Estimated by a model fitted to DFT

[ML-estimated HSE06] α-quartz SiO2, Lu occupying one Si site adjacent to a single K interstitial: E_B (neutral) = 7.01 eV
[ML-HSE06] wurtzite AlN, single K interstitial next to C on the Al sublattice: association energy for C_Al(-2) + K_i(+1) → C_Al–K_i(-1) = 2.61 eV
[ML-HSE06] ferroelectric orthorhombic HfO2, O atom at an interstitial site beside a Cd_Hf substitution: binding energy (positive if they attract) (Fermi level at the host's own trapped hole's level) = 0.76 eV
[ML-estimated HSE06] crystalline InGaZnO4, with Ga and Zn ordered in rows, complex of manganese on the indium site and interstitial sodium: defect-pair binding energy for Mn_In(0) + Na_i(+1) → Mn_In–Na_i(+1) = 0.15 eV
[ML-HSE06] wurtzite GaN (space group P63mc), nearest-neighbour pair of Mg occupying one Ga site and the H_i defect: binding energy (positive if they attract) (Fermi level at the conduction band's bottom) = 0.38 eV
[surrogate HSE06] 4H-SiC, S_C-Fe_i pair: reaction energy gain for S_C(+1) + Fe_i(0) → S_C–Fe_i(+1) = 0.36 eV
[estimated HSE06] HfZrO4 (space group Pc), Lu on the Zr sublattice with N at a site normally held by O as its nearest neighbour, an ordered alloy: binding energy (attraction positive) for Lu_Zr(-1) + N_O(-1) → Lu_Zr–N_O(-2) = -0.35 eV
[estimated HSE06] θ-Al2O3, Zr at a site normally held by Al next to Zn substituting for Al: binding energy (positive if they attract) (between neutral defects) = 5.11 eV
[estimated HSE06] cubic Sc2O3 (space group Ia-3), first-neighbour pair formed by a single Ca atom replacing Sc and the V_O defect: neutral binding energy = 4.04 eV
[ML-DFT-HSE06] β-silicon nitride, pair made of substitutional oxygen on the nitrogen site and a vanadium interstitial: binding energy (positive if they attract) (O_N(+1) + vanadium_i(0) → O_N–vanadium_i(+1)) = 0.84 eV
[surrogate HSE06] monoclinic ZrO2 (space group P21/c), nearest-neighbour configuration of one N atom in an interstitial position and Mg on the Zr sublattice: charge-conserving binding energy for Mg_Zr(-2) + N_i(+1) → Mg_Zr–N_i(-1) = 1.26 eV
[estimated HSE06] Ge-I, complex of a Zn atom occupying a Ge site and interstitial O: binding energy (positive if they attract) (between neutral defects) = 0.21 eV
[ML-HSE06] zinc-blende SiGe (space group F-43m), As on Si's site next to Sn on Si's site, an ordered alloy: binding energy evaluated at the valence band's top = 0.01 eV
[ML-estimated HSE06] β-Ga2O3, nearest-neighbor pair of a V_O vacancy and Cu at a Ga site: binding energy (attraction positive) for Cu_Ga(-1) + v_O(+2) → Cu_Ga–v_O(+1) = 1.79 eV
[ML-HSE06] diamond cubic Si (space group Fd-3m), single Pd atom replacing Si next to the Fe_i defect: binding energy (attraction positive) for Pd_Si(0) + Fe_i(0) → Pd_Si–Fe_i(0) = 0.98 eV
[estimated HSE06] 2H-MoS2, nearest-neighbor pair of an O atom occupying a S site and a Ni atom occupying a Mo site: neutral-state association energy = 0.18 eV
[surrogate HSE06] zinc-blende GaAs (space group F-43m), first-neighbour pair formed by interstitial Mn and Ge on the Ga sublattice: energy released by the reaction Ge_Ga(+1) + Mn_i(0) + e⁻ → Ge_Ga–Mn_i(0) = 0.14 eV
[ML-predicted HSE06] A-La2O3, Ba_La-Sn_La pair: fixed-charge binding energy (q = +1) = 0.5 eV
[ML-HSE06] wurtzite ZnO, C on O's site next to Ca on Zn's site: binding energy when E_F lies at the valence band's top = 0.7 eV
[estimated HSE06] zinc-blende GaP, B on Ga's site next to Si on Ga's site: complex binding energy with E_F at the conduction band's bottom = -0.04 eV
[estimated HSE06] bixbyite In2O3, complex of a single Mo atom replacing In and an extra Ni atom between lattice sites at nearest-neighbour separation: charge-conserving binding energy for Mo_In(+1) + Ni_i(0) → Mo_In–Ni_i(+1) = 0.26 eV
[ML-HSE06] Si2N2O (space group Cmc21), 1NN complex of one Ta atom in place of a host Si atom with Ge at a site normally held by Si: binding energy (Fermi level at mid-gap) = 0.11 eV
[surrogate HSE06] 2H-WSe2, first-neighbour pair formed by the Cr_i defect and one F atom in an interstitial position: pair binding energy at total charge 0 = 0.52 eV
[surrogate HSE06] antiferrodistortive SrTiO3, Ag_Sr substitutional defect with substitutional Nb on the Sr site as its nearest neighbour: binding energy for E_F pinned at mid-gap = 0.3 eV